# Predictions of a model fitted to DFT for materials that may not exist (not first-principles results)

ML-r2SCAN on a learned potential's paths run on FeMo2Ni4 (space group No. 139), nickel vacancy hopping, path: the easiest finished: activation energy for migration = 1.15 eV